Surrogate-model predictions

P21/m Pt6Si5(001) grown on Cmcm Fe3Al2Si4(001) by estimated r2SCAN+rVV10 => interface separation energy 4.2 J m-2
P6/mmm ThNi2(10-11) grown on Cmcm Pd3Te2(110) by estimated r2SCAN+rVV10 => interface separation energy 2.7 J m-2
Fd-3m NdMg2(111) grown on I4/mcm Zr2Ni(110) by estimated r2SCAN+rVV10 => interface separation energy 2.6 J m-2
P4/mmm CoPt(100) on Pnma BiCuS2(001) by estimated r2SCAN+rVV10 (remark: this method failed a lab check: work of separation) => interface separation energy 2.1 J m-2
Pnma BaCu2S2(001) grown on Fm-3m Mg2Ge(111) by estimated r2SCAN+rVV10 => interface separation energy 1.4 J m-2
P63/mmc Co(0001) grown on Fm-3m Au(111) by estimated r2SCAN+rVV10 => interface separation energy 3 J m-2
Fd-3m LaRh2(100) on Pm-3n Nb3Sn(100) by estimated r2SCAN+rVV10 => interface separation energy 4.4 J m-2
P63/mcm Ti5Si3(10-11) on P4/mmm FePt(100) by estimated r2SCAN+rVV10 => interface separation energy 4.7 J m-2
I4/mcm Ir3Si(101) grown on Cmcm TaB(001) by estimated r2SCAN+rVV10 => interface separation energy 5.2 J m-2
Im-3m V(100) grown on Fd-3m Ti2C(110) by estimated r2SCAN+rVV10 => interface separation energy 4.8 J m-2
BeAl2O4(101) covered by CoAl(110) by estimated r2SCAN+rVV10 (remark: this method failed a lab check: a work of adhesion's change between two substrates) => work of interfacial separation per unit area 1.4 J m-2
P63/mmc Hf(10-11) grown on Pm-3m ThRh3(110) by estimated r2SCAN+rVV10 => interface separation energy 5.6 J m-2
Pm-3m VRh3(110) on Pnma Nb2C(011) by estimated r2SCAN+rVV10 => interface separation energy 4.1 J m-2
Pnma ThS2(100) grown on Fm-3m LiI(100) by estimated r2SCAN+rVV10 => interface separation energy 0.4 J m-2
YTaO4(010) covered by Ce(001) by estimated r2SCAN+rVV10 (remark: this method failed a lab check: a work of adhesion's change between two substrates) => work of interfacial separation per unit area 1.4 J m-2
Pm-3m ThRh3(111) grown on Im-3m V(100) by estimated r2SCAN+rVV10 => interface separation energy 4.4 J m-2
Fm-3m DyH2(111) on I4/mcm CuAl2(110) by estimated r2SCAN+rVV10 => interface separation energy 1.8 J m-2
P6/mmm ThNi2(10-10) grown on Fm-3m Li2Te(110) by estimated r2SCAN+rVV10 (remark: this method failed a lab check: work of separation) => interface separation energy 1.3 J m-2
Mo2N(101) covered by Li(110) by estimated r2SCAN+rVV10 (remark: this method has passed no lab check, and failed one on pairs that react) => work of interfacial separation per unit area 2.5 J m-2
Fd-3m LaRu2(111) grown on Pmn21 WTe2(001) by estimated r2SCAN+rVV10 => interface separation energy 1.4 J m-2
Pm-3m YZn(111) on R-3m GeSb2Te4(0001) by estimated r2SCAN+rVV10 (remark: this method failed a lab check: work of separation) => interface separation energy 2.6 J m-2
Pm-3m ZrRu(110) on Pm-3m LaSn3(100) by estimated r2SCAN+rVV10 => interface separation energy 2.9 J m-2
I4/mmm Sr3Ti2O7(001) on Pm-3m PbTiO3(110) by estimated r2SCAN+rVV10 => interface separation energy 1 J m-2
Fm-3m Ag(110) grown on I4/mcm RbN3(100) by estimated r2SCAN+rVV10 (remark: this method failed a lab check: work of separation) => interface separation energy 0.5 J m-2
Im-3m Nb(110) on Pm-3m HoTl(111) by estimated r2SCAN+rVV10 => interface separation energy 2.7 J m-2
P4/mmm NbIr(101) grown on P3221 SiO2(10-10) by estimated r2SCAN+rVV10 (remark: this method failed a lab check: work of separation) => interface separation energy 2.8 J m-2
P6/mmm SrPd5(10-10) grown on P63/mmc V2AlC(0001) by estimated r2SCAN+rVV10 => interface separation energy 4.6 J m-2
R-3m RbSmS2(0001) grown on P4/nmm PbBrF(001) by estimated r2SCAN+rVV10 => interface separation energy 0.2 J m-2
P6222 TaGe2(0001) grown on P6/mmm YCu5(0001) by estimated r2SCAN+rVV10 => interface separation energy 3.7 J m-2
Fd-3m MgCu2(100) grown on P2/c ScTaO4(010) by estimated r2SCAN+rVV10 (remark: this method failed a lab check: work of separation) => interface separation energy 1.5 J m-2
Cmcm Sr3Sn2O7(100) on I4/mcm SrS2(112) by estimated r2SCAN+rVV10 => interface separation energy 0.8 J m-2
P-6m2 ZrTe(11-20) on I4/mcm Zr2Si(001) by estimated r2SCAN+rVV10 => interface separation energy 2.2 J m-2